crystal & symmetry & functional & result \\
\hline
K5InBr6 & C2/m & ML-r2SCAN+rVV10 shifted to the HSE06 gap & optical absorption edge at 10 μm⁻¹ (direct transitions only) 4.53 eV \\
PbFe2RuO4 & C2/c & ML-r2SCAN+U & spacing between the uppermost valence band and the next one of like spin 0.117 eV \\
InAl2H9 & P321 & ML-r²SCAN & highest piezoelectric d constant for shear deformation 6.1 pC/N \\
Sc2TaBe2Co3Ge & R3m & ML-r²SCAN & elastic stiffness constant C12 95 GPa \\
YLu5In6Ru & I-4m2 & ML-r²SCAN & elastic stiffness constant C44 39.3 GPa \\
BaPt(CN)4·4H2O & C2/c & ML-r2SCAN+rVV10 shifted to the HSE06 gap & optical absorption edge at 1 μm⁻¹ (direct transitions only) 3.24 eV \\
HgMgSe (Hg fraction 0.4375)–GaAsSb (Sb fraction 0.5) heterointerface, (110) orientation, at the in-plane lattice constant of In0.325Ga0.675As & - & ML-HSE06 + spin-orbit coupling & estimated energy gap of the second layer 0.80 eV \\
Ni7Al12 & P-1 & ML-r²SCAN & absorptive part ε_2 of the interband dielectric function averaged from 800 to 2500 nm 34.6 \\
SnPSe3 & C2/m & ML-r2SCAN+rVV10 & cohesive energy including spin-orbit coupling 3.14 eV per atom \\
Ra2LaNbO6 & C2/m & ML-r²SCAN & energy offset between the first and second valence bands 0.009 eV \\
Sr2Al12NiPd4Pt6O3 & P-6m2 & ML-r²SCAN & plasma frequency along the direction where it is lowest 2.45 eV \\
NaLa6Ni2Te6 & P3m1 & ML-r2SCAN+rVV10 & R(450 nm) 30.9 % \\